Machine-learning estimates, not calculations

At the ML-r2SCAN+rVV10 level, cubic LaSn3 (100) covered by tetragonal Pt2Si (112) shows a work of separation of 2.46 J/m².